an ML model of a learned potential predicts that glassy Si7As19S74 has a density of 2.3 g/cm^3.
ML-r2SCAN+rVV10 with HSE06 band edges predicts that the interface between Cu3Au(111) and MgWO4(−111) (wolframite structure) has an n-type Schottky barrier of 0.8 eV.
ML-DFT-HSE06 gives monoclinic Au3 Nb1 O6 Zn2 (space group C2/m) an estimated bandgap of 1.5 eV.
ML-DFT-r2SCAN predicts that a (100)-oriented orthorhombic Bi15 K8 Zr1 surface (space group Pmn2_1) has a work function φ of 3.2 eV.
ML-r2SCAN+rVV10 with HSE06 band edges predicts that a hexagonal close-packed Os(0001) contact on zincblende MgTe(111)A (remark: this method failed a lab check) has an n-type Schottky barrier of 1.5 eV.
ML-r2SCAN with HSE06 band edges gives carbon incorporated on the phosphorus sublattice (C_{P}) in tetragonal In2 Mg1 P4 Si1 (space group I-42m) (under the most favorable growth conditions for the defect) (remark: further charges may be stable) an energy of defect formation with the Fermi level at the gap centre of 2.3 eV.
ML-r2SCAN+rVV10 gives MgN4H8Te (space group P21) a formation energy from the elements of -0.5 eV per atom.
ML-r2SCAN+rVV10 with HSE06 band edges gives a film of hexagonal GaN(11-20) on hexagonal WSe2(0001) a ΔE_v (GaN relative to WSe2) of -1.2 eV.
ML-r2SCAN+rVV10 predicts that monoclinic Al2 Ra1 S4 (space group Cm) has a shear modulus of 18 GPa.
ML-DFT-r2SCAN predicts that orthorhombic Cs1 O2 Tl1 (space group Fdd2) has an estimated bandgap of 1.4 eV.
ML-r2SCAN+rVV10 gives Co(0001) on CaWO4(112) (scheelite structure) (remark: this method failed a lab check) an interfacial cleavage energy of 0.8 J/m^2.
ML-DFT-HSE06 predicts that tetragonal Ce1 F9 Re1 (space group P-42m) has an estimated bandgap of 1.8 eV.
ML-r2SCAN+U gives orthorhombic Ca1 O18 Pb1 V8 (space group Amm2) an estimated bandgap of 0.9 eV.
ML-DFT-r2SCAN gives Dy4HfGa6Ge (space group P63) (remark: 4f levels left out) an estimated bandgap of 0.0 eV.
ML-r2SCAN on a learned potential's paths predicts that B migration by the interstitial mechanism in Y3Mg4Zr3Ni26B10 (space group R-3m) (path: the easiest) has an E_m of 1.4 eV.
ML-DFT-r2SCAN predicts that the crystalline SrWC2–a-Al2O3 interface (remark: a learned potential made the glass) has a rigid work of separation of 2.1 J/m^2.
ML-DFT-r2SCAN predicts that monoclinic Al3 Ge8 La18 Ni3 Y2 (space group Cc) has a formation energy from the elements of -0.7 eV per atom.
ML-HSE06+SOC predicts that In0.25Al0.75P/Ge0.90625Sn0.09375 on GaAs(001) (remark: this method failed a lab check) has a ΔE_v (In0.25Al0.75P relative to Ge0.90625Sn0.09375) of -1.6 eV.
ML-r2SCAN+rVV10 with HSE06 band edges gives Al(111) on Y2Si2O7(110) (thortveitite structure) an n-type Schottky barrier of 1.8 eV.
ML-DFT-HSE06 gives fluorine incorporated on the oxygen sublattice (F_{O}) in cubic ZrW2O8 (space group P2_13) (remark: further charges may be stable) a (0/1+) CTL above the VBM of 4.0 eV.
ML-r2SCAN+rVV10 predicts that a (10-11)-oriented trigonal Ge1 Sc1 Te3 surface (space group P-31m) has an E_surf of 0.4 J/m^2.
ML-DFT-r2SCAN predicts that trigonal Al2 Ir1 Ni1 Sr1 (space group P3m1) has a formation energy from the elements of -0.6 eV per atom.
ML-BEEF-vdW, on RPBE's structures predicts that a (321)-oriented cubic Al2 C1 Ta3 surface (space group P4_132) has a N adsorption energy (BEEF-vdW) of -2.2 eV.
ML-DFT-r2SCAN predicts that Y2BiN (space group R-3m) has a plasma frequency of 3.9 eV.